Predictions of a model fitted to DFT for materials that may not exist (not first-principles results).

Within ML-r²SCAN+rVV10 with HSE06 band edges, Pnma YAlO3(001) on P42/nmc HfO2(100) is found to have a valence band offset ΔE$_v$ (positive if lower in HfO$_2$) of -0.19 eV. Within ML-r²SCAN, ordered Ba$_{0.5}$Ca$_{0.5}$H$_2$ (#2) is found to have an ε$_s$ of 12.3. Within ML-r²SCAN, Y$_3$CoGa$_3$Ge$_2$ (#189) is found to have a K$_0$ of 90 GPa. The (011) facet of Nd$_3$Be$_4$Sn$_4$ (#71) was studied in ML-r²SCAN, where its workfunction equals 3.30 eV. The (20-1) surface of Tl2ZrF6 (P42/mnm) was studied in ML-r²SCAN, where its ionisation energy equals 7.26 eV. Within ML-r²SCAN+rVV10 with HSE06 band edges, a silver vacancy (V$_\text{Ag}$) in AgGaS$_2$ (AGS) (#122) (remark: further charges may be stable) is found to have a (−1/0) CTL above the VBM of 0.11 eV. The (31-1) surface of Rb2YPuTe4 (P2/m) was studied in ML-r²SCAN+rVV10, where its ionisation energy equals 4.24 eV. V4Re2Si4O25 (P3121) was studied in ML-r²SCAN+rVV10, where its valence-band hole effective mass equals 12.0 m_e. NbN on GaP(001) was studied in ML-r²SCAN, where its interface energy equals 0.68 J/m². The (111) facet of NbWB (#63) was studied in an ML model of the study of adsorption in HSE06+D4 (starting from r²SCAN's structures), where its H adsorption energy (HSE06+D4) equals -1.17 eV. Within ML-r²SCAN, the (110) facet of HfMn$_3$Sc$_{12}$ (#59) is found to have a γ$_{surf}$ of 1.37 J/m². Within ML-r²SCAN, a neutral Ni vacancy in ScNi3 (P-4m2) (Ni-rich) is found to have a formation energy E$_f$ of 1.06 eV. an orthorhombic Mo$_2$C(010)/cubic TiC(100) stack was studied in ML-r²SCAN+rVV10 (remark: this method failed a lab check), where its W$_{sep}$ equals 4.44 J/m². Ta$_3$Sb$_4$ (#71) was studied in ML-PBEsol + SOC, where its electrical resistivity at 300 K equals 83 micro-ohm cm. Within ML-r²SCAN, La$_2$IrSi$_2$ (#12) is found to have a heat of formation of -0.92 eV atom⁻¹. Within ML-HSE06, Cu$_6$GeO$_8$ (#63) is found to have a heat of formation of -0.88 eV atom⁻¹.